compound  symmetry  theory  modulus of elasticity in shear [GPa]
SiBi3Sb3Te7S7  P-1  ML-r2SCAN+rVV10  11.3